A fitted model's guesses for materials that may not exist (not calculations):

NbRuPb (#46) was studied in ML-r2SCAN, where its Drude plasma energy ħΩ_p equals 2.05 eV.

Nb8Ni7Ir21 (#6) was studied in ML-r2SCAN, where its Drude plasma energy ħΩ_p equals 2.52 eV.

Within ML-r2SCAN, La3Hf2AlGe3Au2 (#71) is found to have a Drude plasma energy ħΩ_p of 2.24 eV.

Within ML-r2SCAN, Sn2In5 (#15) is found to have a Drude plasma energy ħΩ_p of 6.90 eV.

Y4NpNi6Ge8Pd5 (#82) was studied in ML-r2SCAN, where its Drude plasma energy ħΩ_p equals 2.38 eV.

Zn5Cu3Ag2Au (Cmc21) was studied in ML-r2SCAN, where its Drude plasma energy ħΩ_p equals 7.03 eV.

Nb4V24Cr2Ir3 (#160) was studied in ML-r2SCAN, where its Drude plasma energy ħΩ_p equals 2.73 eV.

Within ML-r2SCAN, YAg9Si3 (#12) is found to have a Drude plasma energy ħΩ_p of 4.38 eV.

La12Al3Co3Si2Rh (#189) was studied in ML-r2SCAN, where its Drude plasma energy ħΩ_p equals 1.87 eV.

Y6Mg2Al2Cu7Ag7 (#166) was studied in ML-r2SCAN, where its Drude plasma energy ħΩ_p equals 3.69 eV.

Ta4Al2C3 (#164) was studied in ML-r2SCAN, where its Drude plasma energy ħΩ_p equals 3.74 eV.

Fe2Co5Si (#55) was studied in ML-r2SCAN, where its Drude plasma energy ħΩ_p equals 4.39 eV.

Within ML-r2SCAN, TmFeGe (#62) is found to have a Drude plasma energy ħΩ_p of 1.71 eV.

Sc3IrRu2In3 (#189) was studied in ML-r2SCAN, where its Drude plasma energy ħΩ_p equals 3.37 eV.

Within ML-r2SCAN, Mn2Cr3FeBi3 (#12) is found to have a Drude plasma energy ħΩ_p of 2.42 eV.

Ca3Ag4Al5Si2 (Immm) was studied in ML-r2SCAN, where its Drude plasma energy ħΩ_p equals 4.09 eV.